Machine-learning estimates, not calculations

{"compound": "α-quartz SiO2", "system": "N on O's site next to Sc on Si's site", "method": "ML-HSE06", "remark": "shallow levels aren't counted", "ε(+2/+1) referenced to the valence band edge [eV]": 1.21}
{"compound": "bixbyite In2O3", "system": "Re at a site normally held by In as a nearest neighbour of one Sc atom in place of a host In atom", "method": "ML-estimated HSE06", "remark": "shallow levels aren't counted", "transition level above valence band (+4/+3) [eV]": 1.29}
{"compound": "zinc-blende ZnTe", "system": "germanium in place of one zinc atom next to silicon substituting for zinc", "method": "estimated HSE06", "remark": "shallow levels aren't counted", "0/-2 level relative to the VBM [eV]": 2.18}
{"compound": "monoclinic ZrO2", "system": "Na in interstitial configuration with charge +1", "method": "ML-HSE06", "migration barrier [eV]": 2.31}